Surrogate-model predictions

1. I-42d ZnGeAs2(101) on Pna21 ZnGeN2(010): ML-predicted r²SCAN+rVV10 work per unit area to separate the interface into two free surfaces 0.7 J m-2
2. Cu(100) covered by Ir2Si(100): ML-predicted r²SCAN+rVV10 work per unit area to separate the interface into two free surfaces 3.6 J m-2
3. P4/mmm CoPt(001) on Fm-3m NiSi2(111): ML-predicted r²SCAN+rVV10 work per unit area to separate the interface into two free surfaces 3.9 J m-2
4. Ta5N6(0001) covered by SrAg5(0001): ML-predicted r²SCAN+rVV10 work per unit area to separate the interface into two free surfaces 2 J m-2
5. Re(10-10) covered by NbPd3(101): ML-predicted r²SCAN+rVV10 work per unit area to separate the interface into two free surfaces 5.5 J m-2
6. P-31c Ti6O(0001) on R-3m Ba3V2O8(0001): ML-predicted r²SCAN+rVV10 (remark: this method failed a lab check: work of separation) work per unit area to separate the interface into two free surfaces 1.2 J m-2
7. Pm-3m HoTl(111) on Fm-3m VN(100): ML-predicted r²SCAN+rVV10 work per unit area to separate the interface into two free surfaces 1.9 J m-2
8. Rb2S3(110) covered by LaCuOSe(100): ML-predicted r²SCAN+rVV10 work per unit area to separate the interface into two free surfaces 0.4 J m-2
9. P21/c MoO2(010) on Fm-3m Be2C(111): ML-predicted r²SCAN+rVV10 (remark: this method failed a lab check: work of separation) work per unit area to separate the interface into two free surfaces 1.4 J m-2
10. Fd-3m NdPt2(100) on Fd-3m ZrW2(100): ML-predicted r²SCAN+rVV10 work per unit area to separate the interface into two free surfaces 5.1 J m-2
11. Zr2Si(001) covered by LaS(100): ML-predicted r²SCAN+rVV10 work per unit area to separate the interface into two free surfaces 1.8 J m-2
12. film of Pd(001) on rock salt-type CaO(110): ML-predicted r²SCAN+rVV10 (remark: this method failed a lab check: a work of adhesion's change between two substrates) reversible work per unit area to separate the interface into two free surfaces 1.7 J m-2
13. P6/mmm SrPd5(11-21) on Pmmn TaNi3(100): ML-predicted r²SCAN+rVV10 work per unit area to separate the interface into two free surfaces 3.7 J m-2
14. Pnma Ir2Si(001) on P213 RhSi(110): ML-predicted r²SCAN+rVV10 work per unit area to separate the interface into two free surfaces 3.7 J m-2
15. Ca3BiN(110) covered by YNi2(100): ML-predicted r²SCAN+rVV10 (remark: this method failed a lab check: work of separation) work per unit area to separate the interface into two free surfaces 1.8 J m-2
16. AlB2(0001) covered by Mo3Ge(111): ML-predicted r²SCAN+rVV10 work per unit area to separate the interface into two free surfaces 4.1 J m-2
17. Cs2ZrCl6(111) covered by Rh(111): ML-predicted r²SCAN+rVV10 (remark: this method failed a lab check: work of separation) work per unit area to separate the interface into two free surfaces 0.5 J m-2
18. ThSiO4(110) covered by In(110): ML-predicted r²SCAN+rVV10 (remark: this method failed a lab check: work of separation) work per unit area to separate the interface into two free surfaces 0.6 J m-2
19. Im-3m Cs(111) on P63/mmc Ti(0001): ML-predicted r²SCAN+rVV10 work per unit area to separate the interface into two free surfaces 0.7 J m-2
20. YbIn(111) covered by YAg(110): ML-predicted r²SCAN+rVV10 work per unit area to separate the interface into two free surfaces 2 J m-2
21. film of Cu3Au(111) on GeO2(110) (rutile type): ML-predicted r²SCAN+rVV10 (remark: this method failed a lab check: a work of adhesion's change between two substrates) reversible work per unit area to separate the interface into two free surfaces 1.1 J m-2
22. Pd2Ge(10-10) covered by HfN(100): ML-predicted r²SCAN+rVV10 work per unit area to separate the interface into two free surfaces 2.7 J m-2
23. R-3m Pt2Te3(0001) on P63/mmc ScTe(10-10): ML-predicted r²SCAN+rVV10 work per unit area to separate the interface into two free surfaces 0.3 J m-2
24. SrO(100) covered by Nb3B4(001): ML-predicted r²SCAN+rVV10 (remark: this method failed a lab check: work of separation) work per unit area to separate the interface into two free surfaces 0.9 J m-2